Machine-learning estimates, not calculations

surrogate r2SCAN+rVV10 run on tetragonal Zr2Ni(211) deposited on cubic SrF2(111) (remark: this method failed a lab check: work of separation) finished: work of separation W_sep = 1.04 J m⁻²
surrogate r2SCAN+rVV10 run on I4/mmm ZrAl3(001) on Fm-3m HfN(100) finished: work of separation W_sep = 2.13 J m⁻²
surrogate r2SCAN+rVV10 run on C15 HfMo2(110) deposited on tetragonal Zr3Si(100) finished: work of separation W_sep = 4.4 J m⁻²
surrogate r2SCAN+rVV10 run on Sc(0001)/AlF3(10−10) (remark: this method failed a lab check: a work of adhesion's change between two substrates) finished: work of separation W_sep = 1.87 J m⁻²
surrogate r2SCAN+rVV10 run on Pm-3m BaNbO3(100) on I4/mmm Mn2Au(110) finished: work of separation W_sep = 1.64 J m⁻²
surrogate r2SCAN+rVV10 run on fcc Ag(100) deposited on hexagonal perovskite Ba5Ta4O15(0001) (remark: this method failed a lab check: work of separation) finished: work of separation W_sep = 0.53 J m⁻²
surrogate r2SCAN+rVV10 run on cubic NdB6(111) deposited on TaN(10-10) [P-62m] finished: work of separation W_sep = 3.39 J m⁻²
surrogate r2SCAN+rVV10 run on Pm-3m FeRh(100) on P-3m1 TiS2(0001) (remark: this method failed a lab check: work of separation) finished: work of separation W_sep = 2.68 J m⁻²
surrogate r2SCAN+rVV10 run on hcp Os(10-10) deposited on orthorhombic NiGe(101) finished: work of separation W_sep = 4.15 J m⁻²
surrogate r2SCAN+rVV10 run on cubic Tl2PtCl6(111) deposited on α-Mg3Sb2(0001) finished: work of separation W_sep = 0.81 J m⁻²
surrogate r2SCAN+rVV10 run on bcc W(110) deposited on monoclinic As2Te3(201) (remark: this method failed a lab check: work of separation) finished: work of separation W_sep = 2.7 J m⁻²
surrogate r2SCAN+rVV10 run on fcc Ag(111) deposited on post-perovskite CaPtO3(110) (remark: this method failed a lab check: work of separation) finished: work of separation W_sep = 1.91 J m⁻²
surrogate r2SCAN+rVV10 run on cubic Ba3SnO(110) deposited on cubic SrHg(110) finished: work of separation W_sep = 0.79 J m⁻²
surrogate r2SCAN+rVV10 run on cubic V3Sn(100) deposited on 4H-CdBr2(0001) (remark: this method failed a lab check: work of separation) finished: work of separation W_sep = 0.62 J m⁻²
surrogate r2SCAN+rVV10 run on trigonal SiTe2(0001) deposited on tetragonal TaP(001) finished: work of separation W_sep = 3.47 J m⁻²
surrogate r2SCAN+rVV10 run on cubic BaSnO3(110) deposited on cubic CuI(100) finished: work of separation W_sep = 0.75 J m⁻²